ML-r2SCAN+rVV10 gives the (101) surface of Cu2CdSiTe4 in I-42m (from the bulk band edges) an ionization energy of 4.80 eV. ML-r²SCAN gives the (001) surface of LaS2 in Pnma (from the bulk band edges) an ionization energy of 4.51 eV. ML-HSE06 gives a (010) slab of AgCdNaSe3 in Cm, #8 (from the bulk band edges) an ionization energy of 5.42 eV. ML-HSE06 predicts that the (100) surface of Ba2MgTiO5 in Ima2 (from the bulk band edges) has an ionization energy of 5.44 eV. ML-HSE06 predicts that a (110) slab of Al8BiAs7 in F-43m, #216 (from the bulk band edges) has an ionization energy of 5.42 eV. ML-r²SCAN predicts that a (10-11) slab of lanthanum aluminium oxide in P63/mmc, #194 (from the bulk band edges) has an ionization energy of 4.93 eV. ML-HSE06 predicts that a (0001) slab of molybdenum dinitride in P63/mmc, #194 (from the bulk band edges) has an ionization energy of 7.17 eV. ML-r²SCAN predicts that a (001) slab of PdP2O6 in Pmna, #53 (from the bulk band edges) has an ionization energy of 8.39 eV.